Machine-learning estimates, not calculations

β-Si3N4 [P63/m], nearest-neighbor pair of a H atom at an interstitial site and Te at a N site; ML-estimated HSE06; binding energy (positive if they attract) (between neutral defects): 3.61 eV
ZrSiO4 [I41/amd], aluminum substituting for zirconium paired with an As_O substitution; ML-predicted HSE06; complex binding energy for total charge +6: 2.98 eV
α-quartz SiO2, substitutional Ca on the Si site adjacent to N substituting for O; ML-predicted HSE06; binding energy (positive if they attract) (Ca_Si(0) + N_O(+1) → Ca_Si–N_O(+1)): 3.72 eV
β-Ga2O3, Br_O substitution paired with F in place of one O atom; estimated HSE06; energy released by the reaction Br_O(+1) + F_O(+1) → Br_O–F_O(+2): -0.25 eV